# Machine-learning estimates (not first-principles results)

With ML-DFT-r2SCAN, we obtain for a neutral missing Ru atom in WNi4Ru [Cmmm, no. 65] (ruthenium chemical potential at its upper limit) a ΔEf of 1.96 eV.

With ML-DFT-r2SCAN, we obtain for a neutral missing B atom in Ni6BAs2 [P-62m, no. 189] (boron chemical potential at its upper limit) a ΔEf of 0.62 eV.

Calculations on a neutral missing O atom in Sr3(BO3)As [P63/mmc, no. 194] (oxygen chemical potential at its upper limit) with ML-DFT-r2SCAN yield a ΔEf of 6.60 eV.

With ML-DFT-r2SCAN, we obtain for a neutral Rh vacancy in CeRh6Ge4 [P-6m2] (Rh-rich) a ΔEf of 1.54 eV.

Calculations on a neutral O vacancy in LiPr5Hf2(AsO4)8 [I-42m] (O-rich) with ML-DFT-r2SCAN yield a ΔEf of 2.18 eV.

Calculations on a neutral Ga vacancy in GdPdGa [P-62m] (Ga-rich) with ML-DFT-r2SCAN yield a ΔEf of 1.91 eV.

With ML-DFT-r2SCAN, we obtain for a neutral Ge vacancy in Ni4AlGe3 [Cm] (Ge-rich) a ΔEf of 1.43 eV.

With ML-DFT-r2SCAN, we obtain for a neutral missing Pd atom in La3Pd5Ge [Imma, no. 74] (palladium chemical potential at its upper limit) a ΔEf of 1.40 eV.

Calculations on a neutral Cu vacancy in CuIr2O6 [P42/mnm] (Cu-rich) with ML-DFT-r2SCAN yield a ΔEf of 3.19 eV.

With ML-DFT-r2SCAN, we obtain for a neutral missing Mn atom in LaMnGe2 [P-1, no. 2] (manganese chemical potential at its upper limit) a ΔEf of 0.59 eV.

With ML-r²SCAN+U, we obtain for a neutral missing O atom in K2FeMo2O8·2H2O [P-1, no. 2] (oxygen chemical potential at its upper limit) a ΔEf of 4.05 eV.

With ML-r²SCAN+rVV10, we obtain for a neutral missing Mg atom in Mg3Se2S [I-4m2, no. 119] (magnesium chemical potential at its upper limit) a ΔEf of 5.88 eV.